Output of a DFT surrogate for known or invented materials.

ML-DFT-r2SCAN run on Be3ZnLiF9 [P-6c2] finished: maximum longitudinal piezoelectric voltage coefficient = 22 mV m/N
ML-r2SCAN+rVV10 and r2SCAN run on C2H2ZnO4 [P43212] finished: maximum longitudinal piezoelectric voltage coefficient = 29 mV m/N
ML-DFT-r2SCAN run on NbAgB2O6 [Pmn21] finished: maximum longitudinal piezoelectric voltage coefficient = 80 mV m/N
ML-DFT-r2SCAN run on ScNbSi2O8 [I-4m2] finished: maximum longitudinal piezoelectric voltage coefficient = 14 mV m/N
ML-DFT-r2SCAN run on AlGeAs [R3m] finished: maximum longitudinal piezoelectric voltage coefficient = 9 mV m/N
ML-r2SCAN and PBEsol+U run on InAgSiSe4 [I-4] finished: maximum longitudinal piezoelectric voltage coefficient = 58 mV m/N
ML-r2SCAN+rVV10 and r2SCAN run on Al2ZnSiP4 [I-42m] finished: maximum longitudinal piezoelectric voltage coefficient = 2 mV m/N
ML-r2SCAN+rVV10 and r2SCAN run on BaAs [P-62m] finished: maximum longitudinal piezoelectric voltage coefficient = 22 mV m/N
ML-DFT-r2SCAN run on MgCdSe2 [P3m1] finished: maximum longitudinal piezoelectric voltage coefficient = 108 mV m/N
ML-r2SCAN+rVV10 and r2SCAN run on In3KSb2S2 [P-4m2] finished: maximum longitudinal piezoelectric voltage coefficient = 42 mV m/N
ML-DFT-r2SCAN run on Al3Li4Si3O12Br [P-43n] finished: maximum longitudinal piezoelectric voltage coefficient = 54 mV m/N
ML-r2SCAN+rVV10 and r2SCAN run on GeTe2 (germanium ditelluride) [P1] finished: maximum longitudinal piezoelectric voltage coefficient = 139 mV m/N
ML-DFT-r2SCAN run on MgHgTe2 [R3m] finished: maximum longitudinal piezoelectric voltage coefficient = 35 mV m/N
ML-r2SCAN+rVV10 and r2SCAN run on Zn5Al2Te8 [I-4m2] finished: maximum longitudinal piezoelectric voltage coefficient = 6 mV m/N
ML-r2SCAN+rVV10 and r2SCAN run on ordered Hg0.2Cd0.8Se [R3m] finished: maximum longitudinal piezoelectric voltage coefficient = 65 mV m/N
ML-DFT-r2SCAN run on Bi2OSe2 [Cmc21] finished: maximum longitudinal piezoelectric voltage coefficient = 102 mV m/N
ML-DFT-r2SCAN run on AlNb3P6O24 [R3] finished: maximum longitudinal piezoelectric voltage coefficient = 16 mV m/N
ML-r2SCAN+rVV10 and r2SCAN run on Te2BaO7 [Pmn21] finished: maximum longitudinal piezoelectric voltage coefficient = 58 mV m/N
ML-DFT-r2SCAN run on Au2CdSiTeS3 [Cm] finished: maximum longitudinal piezoelectric voltage coefficient = 91 mV m/N
ML-r2SCAN+rVV10 and r2SCAN run on GaCsSiS4 [P212121] finished: maximum longitudinal piezoelectric voltage coefficient = 21 mV m/N
ML-r2SCAN+rVV10 and r2SCAN run on Tl3TaPo4 [I-43m] finished: maximum longitudinal piezoelectric voltage coefficient = 200 mV m/N
ML-r2SCAN and HSE06 run on Na3YC3O9 [P3m1] finished: maximum longitudinal piezoelectric voltage coefficient = 115 mV m/N
ML-DFT-r2SCAN run on GaCd2AgSe4 [I-42m] finished: maximum longitudinal piezoelectric voltage coefficient = 57 mV m/N
ML-r2SCAN+rVV10 and r2SCAN run on HgRbBr3 [P3121] finished: maximum longitudinal piezoelectric voltage coefficient = 92 mV m/N
ML-DFT-r2SCAN run on Cs2CdV2O6Br2 [Cm] finished: maximum longitudinal piezoelectric voltage coefficient = 272 mV m/N
ML-r2SCAN+rVV10 and r2SCAN run on In3AgP2Se2 [P-4m2] finished: maximum longitudinal piezoelectric voltage coefficient = 33 mV m/N
ML-r2SCAN+U run on LaCoSeO6 [P312] finished: maximum longitudinal piezoelectric voltage coefficient = 20 mV m/N
ML-DFT-r2SCAN run on ordered Hg0.5Cd0.5S [Pna21] finished: maximum longitudinal piezoelectric voltage coefficient = 102 mV m/N
ML-r2SCAN+U and HSE06 run on CrBaTeO6 [P312] finished: maximum longitudinal piezoelectric voltage coefficient = 50 mV m/N
ML-r2SCAN+U and HSE06 run on CrSiGeO6 [Pm] finished: maximum longitudinal piezoelectric voltage coefficient = 16 mV m/N
ML-DFT-r2SCAN run on ErNiSb [F-43m] finished: maximum longitudinal piezoelectric voltage coefficient = 19 mV m/N
ML-r2SCAN+rVV10 and r2SCAN run on HgNaBr3 [P3121] finished: maximum longitudinal piezoelectric voltage coefficient = 69 mV m/N